{"formula": "InPaS₃", "sg": "Pm-3m, No. 221", "xc": "ML-r2SCANh", "optical permittivity ε_opt": 9}
{"formula": "BK₄Nb₁₀O₄₀ReSr₈", "sg": "P4/m, No. 83", "xc": "ML-r2SCAN", "electronic dielectric permittivity εel (r2SCAN meta-GGA)": 4.6}
{"formula": "Ag2GeSe2Te", "sg": "Cmc21", "xc": "ML-r2SCAN and r2SCAN+rVV10", "optical permittivity ε_opt": 11}
{"formula": "Zn3BeSe4", "sg": "I-42m", "xc": "ML-r2SCAN and r2SCAN+rVV10", "optical permittivity ε_opt": 6.2}